Machine-learning estimates, not calculations

germanium(100) with a dihafnium silicide (001) overlayer / surrogate r²SCAN+rVV10 (remark: this method failed a lab check: work of separation) / interfacial work of separation 3.13 J/m^2
AgMg(110) on Nb2C(01−11) (anti-CdI2 structure) / surrogate r²SCAN+rVV10 (remark: this method has passed no lab check, and failed one on pairs that react) / interfacial work of separation 2.32 J/m^2
Zr(0001) on TaN-ended TaN(11−21) (ε-TaN structure) / surrogate r²SCAN+rVV10 (remark: this method has passed no lab check, and failed one on pairs that react) / interfacial work of separation 4.19 J/m^2
P63/mmc TaS2(0001) on P31c Ge3N4(10-10) / surrogate r²SCAN+rVV10 (remark: this method failed a lab check: work of separation) / interfacial work of separation 0.65 J/m^2
Pnma NiGe(001) on P63/mmc Ta2AlC(0001) / surrogate r²SCAN+rVV10 / interfacial work of separation 4.01 J/m^2
ZrNi3(10-11) with an iron platinum (001) overlayer / surrogate r²SCAN+rVV10 / interfacial work of separation 5.02 J/m^2
vanadium(110)/scheelite-structured lead tungstate (001) interface / surrogate r²SCAN+rVV10 (remark: this method failed a lab check: a work of adhesion's change between two substrates) / interfacial work of separation 2.58 J/m^2
SrCu2O2(100) with a praseodymium(0001) overlayer / surrogate r²SCAN+rVV10 (remark: this method failed a lab check: work of separation) / interfacial work of separation 1.7 J/m^2
rhodium(111) with an AuSn4(010) overlayer / surrogate r²SCAN+rVV10 / interfacial work of separation 2.98 J/m^2
CoAl(110) on GaN(10−10) (wurtzite structure) / surrogate r²SCAN+rVV10 (remark: this method failed its lab check) / interfacial work of separation 2.22 J/m^2
VTc(110) with a niobium monoxide (110) overlayer / surrogate r²SCAN+rVV10 / interfacial work of separation 2.84 J/m^2
Fm-3m Ag(110) on P-6m2 WC(11-20) / surrogate r²SCAN+rVV10 / interfacial work of separation 2.35 J/m^2